Machine-learning estimates, not calculations

At the estimated r2SCAN+rVV10 level, Cmcm BaPd(010) on I-42d CuAlS2(101) (remark: this method failed a lab check: work of separation) shows an interface separation energy of 1.25 J m⁻².